Machine-learning estimates, not calculations

HfO2 (space group Pca21), interstitial Pd diffusion, polar orthorhombic, charge +2 / estimated HSE06 / activation energy for migration: 2.23 eV
zinc-blende SiC, platinum on the carbon site beside substitutional lithium on the silicon sublattice / surrogate HSE06 (remark: shallow levels aren't counted) / +3/+1 charge-state transition energy above the VBM: 0.48 eV
α-Al2O3 (space group R-3c), interstitial hydrogen beside substitutional manganese on the aluminum sublattice / estimated HSE06 (remark: shallow levels aren't counted) / ε(+2/+1) − E_V: 1.63 eV
rock-salt MgO, substitutional Al on the Mg sublattice next to Nb on the Mg site / surrogate HSE06 / binding energy at E_F = the conduction band's bottom: 0.46 eV
beta-Ga2O3 (space group C2/m), C_Ga substitutional defect paired with Ti occupying one Ga site at nearest-neighbour distance / ML-HSE06 / binding energy (positive if they attract) (between neutral defects): 0.31 eV